Estimates for ideal, clean interfaces

Formula	Theory	Remark	Work of separation [J/m²]
P213 RhSi(110) on P63/mmc Pt2Si3(10-10)	ML-r2SCAN+rVV10	-	2.55
P4/mmm PdHg(110) on Fm-3m Pt(100)	ML-r2SCAN+rVV10	-	2.97
P4/nmm Ta2Se(001) on Pnnm CuSe2(010)	ML-r2SCAN+rVV10	-	0.39
Fm-3m YH2(111) on P63/mmc MoTe2(0001)	ML-r2SCAN+rVV10	this method failed a lab check: work of separation	0.76
Nb₄N₅ (001) [I4/m] covered by Ta (110) [Im3̄m]	ML-r2SCAN+rVV10	-	3.46
LiZnP (110) [F4̄3m] covered by ZrRu (110) [Pm3̄m]	ML-r2SCAN+rVV10	this method failed a lab check: work of separation	2.58
TaTe₄ (100) [P4/mcc] covered by Ni₃Se₂ (101̄1) [R32]	ML-r2SCAN+rVV10	-	0.51
Dy (0001) [P6₃/mmc] covered by W₅Si₃ (110) [I4/mcm]	ML-r2SCAN+rVV10	-	3.73
I41/amd Sn(100) on I4/mmm Ca2ZnN2(110)	ML-r2SCAN+rVV10	this method failed a lab check: work of separation	1.1
MoP₂ (010) [Cmc2₁] covered by ErSb (100) [Fm3̄m]	ML-r2SCAN+rVV10	-	1.07
Cs₂PbCl₆ (110) [Fm3̄m] covered by AgInSe₂ (110) [I4̄2d]	ML-r2SCAN+rVV10	-	0.23
Zr (0001) on a LiAlO₂ (100) substrate	ML-r2SCAN+rVV10	this method failed a lab check: a work of adhesion's change between two substrates	0.95
Nb₃Se₄ (112̄0) [P6₃/m] covered by PaN (111) [Fm3̄m]	ML-r2SCAN+rVV10	-	2.27
Tb (0001) [P6₃/mmc] covered by Co₂Si (100) [Pnma]	ML-r2SCAN+rVV10	-	4.37
ScNbO₄ (010) [P2/c] covered by V₂C (110) [Pbcn]	ML-r2SCAN+rVV10	this method failed a lab check: work of separation	2.27
MnAs (101̄1) [P6₃/mmc] covered by PdCoO₂ (0001) [R3̄m]	ML-r2SCAN+rVV10	-	3.62